# Properties predicted by machine learning for known or invented materials

Task: estimate the ML-r2SCAN+rVV10 result for Cu2ZnSiS4(010) deposited on Pd3B(010) (remark: this method failed a lab check).
Answer: ideal work of separation 1.49 J m-2

Q: What does ML-r2SCAN+rVV10 give for PbS(100) deposited on 4H SiC(11-20) (remark: this method failed a lab check)?
A: The ideal work of separation is 1.54 J m-2.

Q: What does ML-r2SCAN+rVV10 give for NaCl(110) deposited on cubic GeTe(110) (remark: this method failed a lab check)?
A: The ideal work of separation is 0.30 J m-2.

Q: What does ML-r2SCAN+rVV10 give for hexagonal Si3N4(10-10) deposited on Na2Se(111) (remark: this method failed a lab check)?
A: The ideal work of separation is 1.30 J m-2.

Task: estimate the ML-r2SCAN+rVV10 result for KBr(100) deposited on Ge2As2Te5(0001) (remark: this method failed a lab check).
Answer: ideal work of separation 0.22 J m-2

Task: estimate the ML-r2SCAN+rVV10 result for CoAl2O4(100) deposited on PrPt2(110) (remark: this method failed a lab check).
Answer: ideal work of separation 3.05 J m-2

Task: estimate the ML-r2SCAN+rVV10 result for Y3Ge4(001) deposited on trigonal Si3N4(10-10) (remark: this method failed a lab check).
Answer: ideal work of separation 2.49 J m-2

Q: What does ML-r2SCAN+rVV10 give for GdTaO4(001) deposited on SrTiO3(100) (remark: this method failed a lab check)?
A: The ideal work of separation is 1.71 J m-2.

Task: estimate the ML-r2SCAN+rVV10 result for P63mc GaN(10-10) on P42/mnm MnO2(100) (remark: this method failed a lab check).
Answer: ideal work of separation 1.52 J m-2

Task: estimate the ML-r2SCAN+rVV10 result for Pb2ZrTiO6(110) [perovskite (100)] deposited on YScO3(001) (remark: this method failed a lab check).
Answer: ideal work of separation 2.14 J m-2

Q: What does ML-r2SCAN+rVV10 give for HoTl(110) deposited on Y3Al5O12(110) (remark: this method failed a lab check)?
A: The ideal work of separation is 2.42 J m-2.

Task: estimate the ML-r2SCAN+rVV10 result for Sb2Te(0001) deposited on HgCdTe2(100) [zincblende (110)] (remark: this method failed a lab check).
Answer: ideal work of separation 0.28 J m-2

Task: estimate the ML-r2SCAN+rVV10 result for B(10-11) deposited on ZrCl2(0001), coincidence cell 2 (remark: this method failed a lab check).
Answer: ideal work of separation 0.40 J m-2

Task: estimate the ML-r2SCAN+rVV10 result for Ru(0001) deposited on LaAsTe(101) (remark: this method failed a lab check).
Answer: ideal work of separation 2.06 J m-2

Q: What does ML-r2SCAN+rVV10 give for Sb2Te3(0001) deposited on Sn2S3(001) (remark: this method failed a lab check)?
A: The ideal work of separation is 0.24 J m-2.

Task: estimate the ML-r2SCAN+rVV10 result for Nb4O5(101) deposited on GeSe(100) (remark: this method failed a lab check).
Answer: ideal work of separation 1.32 J m-2

Task: estimate the ML-r2SCAN+rVV10 result for Cu2CdGeTe4(103) deposited on Ba2ZnN2(101) (remark: this method failed a lab check).
Answer: ideal work of separation 1.09 J m-2

Q: What does ML-r2SCAN+rVV10 give for Ba3P4(010) deposited on CaZn2P2(10-11) (remark: this method failed a lab check)?
A: The ideal work of separation is 0.66 J m-2.

Task: estimate the ML-r2SCAN+rVV10 result for tetragonal GeO2(101) deposited on IrP3(100) (remark: this method failed a lab check).
Answer: ideal work of separation 1.37 J m-2

Q: What does ML-r2SCAN+rVV10 give for Pr(0001) deposited on SrP(10-10) (remark: this method failed a lab check)?
A: The ideal work of separation is 1.59 J m-2.

Q: What does ML-r2SCAN+rVV10 give for P63/mmc Ru(0001) on C2/m As2Te3(001) (remark: this method failed a lab check)?
A: The ideal work of separation is 2.46 J m-2.

Q: What does ML-r2SCAN+rVV10 give for Ti5Te4(110) deposited on Si(100) (remark: this method failed a lab check)?
A: The ideal work of separation is 1.17 J m-2.

Task: estimate the ML-r2SCAN+rVV10 result for ZnTe(110) deposited on TlBr(110) (remark: this method failed a lab check).
Answer: ideal work of separation 0.39 J m-2

Q: What does ML-r2SCAN+rVV10 give for monoclinic MoO2(010) deposited on Pt2Te3(0001) (remark: this method failed a lab check)?
A: The ideal work of separation is 0.30 J m-2.